Estimated by a model fitted to DFT

estimated r2SCAN+rVV10 run on Rh(111) [Fm-3m]/Ti5Si4(001) [P41212] finished: work of interfacial separation = 4.91 J m⁻²
estimated r2SCAN+rVV10 run on HfGeTe4(010) [Cmc21]/ZnS(110) [F-43m] finished: work of interfacial separation = 0.33 J m⁻²
estimated r2SCAN+rVV10 run on P-3m1 TiTe2(0001) on P-31c Ti3O(0001) finished: work of interfacial separation = 2.17 J m⁻²
estimated r2SCAN+rVV10 run on Pm-3m CoAl(111) on Fm-3m Ac(111) finished: work of interfacial separation = 3.75 J m⁻²
estimated r2SCAN+rVV10 run on RbLuSe2(0001) [R-3m]/PbS(111) [Fm-3m] finished: work of interfacial separation = 0.96 J m⁻²
estimated r2SCAN+rVV10 run on LaRu2(100) [Fd-3m]/NbTe2(20-1) [C2/m] finished: work of interfacial separation = 1.7 J m⁻²
estimated r2SCAN+rVV10 run on Sn(110) [I41/amd]/Sr2Nb2O7(010) [Cmc21] (remark: this method failed a lab check: work of separation) finished: work of interfacial separation = 0.34 J m⁻²
estimated r2SCAN+rVV10 run on MoO2(101) [P42/mnm]/MnAl(001) [P4/mmm] finished: work of interfacial separation = 2.88 J m⁻²